Machine-learning estimates

Ca₃Lu₅ZnSi₃O₇ (Cmc2₁)
functional: ML-r²SCAN
ħω_p: 2.53 eV

Y9Al3Zn3InMo4 (R-3)
functional: ML-r²SCAN
ħω_p: 1.97 eV

Ti₂V₃Cr (R3̄m)
functional: ML-r²SCAN
ħω_p: 3.45 eV

PdSe₂S₂ (P1̄)
functional: ML-r²SCAN
ħω_p: 2.53 eV